ML-r²SCAN gives AlNb(PO4)2(SO4) [Cc] an ε_inf of 2.93.
ML-r²SCAN predicts that the (011) facet of lanthanum fluoride LaF3 [Pnma] has a γ_surf of 0.66 J/m2.